These calculated values have been blurred a little, so none is exact

4H-SiC, oxygen–fluorine defect pair (O_C–F_i)
functional: approximate HSE06 hybrid DFT
remark: at or just beyond a band edge in HSE06
E_CBM - E(0/-): 0.45 eV

Si, vacancy–hydrogen defect pair (V_Si–H_i)
functional: approximate HSE06 hybrid DFT
E_CBM - E(0/-): 0.94 eV

HfZrO4 (Pc, no. 7), carbon–nitrogen defect pair (CO–NO), an ordered alloy
functional: approximate HSE06 hybrid DFT
remark: the host may rearrange around C_O–N_O(+7); C_O–N_O(+7) may not be converged; C_O–N_O(+5) may not be converged; a level of C_O–N_O may be missing
E_CBM - E(7+/5+): 4.88 eV

monoclinic ZrO2, carbon–gallium defect pair (CO–GaZr)
functional: approximate HSE06 hybrid DFT
E_CBM - E(2+/+): 1.71 eV

AlN, magnesium–zirconium defect pair (MgAl–ZrAl)
functional: approximate HSE06 hybrid DFT
remark: at or just beyond a band edge in HSE06
E_CBM - E(-/2-): 0.39 eV

alpha-SnO (P4/nmm, no. 129), substitutional gallium impurity at the tin site (GaSn)
functional: approximate HSE06 hybrid DFT
E_CBM - E(+/0): 0.44 eV

ZrSiO4 (I41/amd, no. 141), vacancy–hydrogen defect pair (V_O–H_i)
functional: approximate HSE06 hybrid DFT
remark: the atom fills the vacancy
E_CBM - E(+/-): 0.86 eV